Within ML-r2SCAN, the Sb3Y/ZrO2 interface, interfacial oxygen 2 nm⁻² (remark: a learned potential made the glass) is found to have a work of separation W_sep without relaxation of 2.56 J/m2.

Within ML-r2SCAN, the Sc3Ag/Al2O3 interface (remark: a learned potential made the glass) is found to have a work of separation W_sep without relaxation of 4.00 J/m2.

the largely disordered MgSc/HfSiO4 interface was studied in ML-r2SCAN (remark: a learned potential made the glass), where its work of separation W_sep without relaxation equals 2.88 J/m2.

Within ML-r2SCAN, the Sn3Cd/SiO2 interface (remark: a learned potential made the glass) is found to have a work of separation W_sep without relaxation of 0.07 J/m2.

Within ML-r2SCAN, Ca3Mo on amorphous HfSiO4 (remark: a learned potential made the glass) is found to have a work of separation W_sep without relaxation of 2.80 J/m2.

Within ML-r2SCAN, the CoTa/HfO2 interface, interfacial oxygen 2 nm⁻² (remark: a learned potential made the glass) is found to have a work of separation W_sep without relaxation of 3.38 J/m2.

the HfNi/HfO2 interface was studied in ML-r2SCAN (remark: a learned potential made the glass), where its work of separation W_sep without relaxation equals 3.53 J/m2.

the Lu3Pt/HfO2 interface was studied in ML-r2SCAN (remark: a learned potential made the glass), where its work of separation W_sep without relaxation equals 3.78 J/m2.

Ti3Mo on amorphous HfO2 was studied in ML-r2SCAN (remark: a learned potential made the glass), where its work of separation W_sep without relaxation equals 3.81 J/m2.

crystalline Cu3ZrN4 on amorphous SiO2 was studied in ML-r2SCAN (remark: a learned potential made the glass), where its work of separation W_sep without relaxation equals 0.99 J/m2.

the CrY/SiO2 interface was studied in ML-r2SCAN (remark: a learned potential made the glass), where its work of separation W_sep without relaxation equals 2.91 J/m2.

Within ML-r2SCAN, the Y3Ba/ZrO2 interface, interfacial oxygen 7 nm⁻² (remark: a learned potential made the glass) is found to have a work of separation W_sep without relaxation of 3.82 J/m2.